Estimated by a model fitted to DFT

Task: estimate the ML-predicted HSE06 result for the S-Fe pair (S_C–Fe_i) in 3C-silicon carbide.
Answer: complex binding energy for S_C^{••} + Fe_i^{×} + e⁻ → (S_C-Fe_i)^{•} (positive if bound) 0.06 eV